{"compound": "HoIn10Cu3Sb3Mo3O36", "space_group": "No. 15", "system": "300 K", "method": "ML-r2SCAN+U", "frequency at which the normalised accumulated lattice thermal conductivity reaches 50% [cm-1]": 52.0}